compound, symmetry, functional, ρλ product along the least favorable axis [×10⁻¹⁶ Ω m²]
LaPd10Ga2, "Fmmm, #69", ML-r2SCAN, 22.5